# Values estimated by a neural network

ML-r2SCAN with HSE06's shift run on a-Si₀.₆₅Sr₀.₂₆Al₀.₀₉O₁.₇ (remark: a learned potential made the glass; this method failed a lab check) finished: estimated Tauc gap = 6.42 eV
ML-r2SCAN with HSE06's shift run on a-Se₀.₄₆Hf₀.₄₄Si₀.₁ (remark: a learned potential made the glass; this method failed a lab check) finished: estimated Tauc gap = 2.43 eV
ML-r2SCAN with HSE06's shift run on amorphous Al54Si46 oxynitride with 7% N (remark: a learned potential made the glass; this method failed a lab check) finished: estimated Tauc gap = 5.96 eV
ML-r2SCAN with HSE06's shift run on amorphous Si98Ti2 oxynitride with 92% N (remark: a learned potential made the glass; this method failed a lab check) finished: estimated Tauc gap = 3.77 eV
ML-r2SCAN with HSE06's shift run on amorphous Sr72B28 oxynitride with 71% N (remark: a learned potential made the glass; this method failed a lab check) finished: estimated Tauc gap = 2.86 eV
ML-r2SCAN with HSE06's shift run on amorphous Al60Si40 oxynitride with 26% N (remark: a learned potential made the glass; this method failed a lab check) finished: estimated Tauc gap = 5.34 eV
ML-r2SCAN with HSE06's shift run on amorphous silicon zirconium oxynitride (Zr/(Si+Zr) = 0.18, N/(N+O) = 0.64) (remark: a learned potential made the glass; this method failed a lab check) finished: estimated Tauc gap = 3.64 eV
ML-r2SCAN with HSE06's shift run on amorphous In64As21W15 oxide (remark: a learned potential made the glass; this method failed a lab check) finished: estimated Tauc gap = 3.41 eV